# Estimates from a network trained on simulations for known or invented materials (not first-principles results)

* CSO4 (Pnma), (100) surface plane, from the bulk band edges: ML-HSE06 ionization potential 10.29 eV
* AlFeO3 (R-3c), (10-14) surface plane, from the bulk band edges: ML-HSE06 ionization potential 8.39 eV
* Rb2S3 (Cmc21), (010) surface plane, from the bulk band edges: ML-HSE06 ionization potential 4.17 eV
* Gd2MoO5 (P42/m), (101) surface plane, from the bulk band edges: ML-r²SCAN ionization potential 4.71 eV
* KLa(SO4)2·H2O (P3221), (10-12) surface plane, from the bulk band edges: ML-HSE06 ionization potential 8.64 eV
* LaBiF6 (Fm-3m), (100) surface plane, from the bulk band edges: ML-r²SCAN ionization potential 8.42 eV
* YSbO4 (I41/a), (101) surface plane, from the bulk band edges: ML-HSE06 ionization potential 7.16 eV
* CeTaO4 (P31m), (10-12) surface, from the bulk band edges: ML-HSE06 ionization potential 5.31 eV
* NiMnO2 (C2/m), (100) surface plane, from the bulk band edges: ML-HSE06 ionization potential 5.15 eV
* Ca2TaNb3N8 (P1), (001) surface plane, from the bulk band edges: ML-r²SCAN ionization potential 4.72 eV
* GaTaO4 (P2/c), (011) surface plane, from the bulk band edges: ML-r²SCAN ionization potential 7.22 eV
* ScAlSb2 (P-4m2), (001) surface, from the bulk band edges: ML-r²SCAN ionization potential 5.21 eV